Learned estimates of DFT results for possibly hypothetical materials (not simulated directly).

* Sb(0001) bonded to rock salt-structured NaCl(110): ML-r²SCAN+rVV10 (remark: this method failed a lab check) ideal work of separation (W_sep) 0.2 J/m^2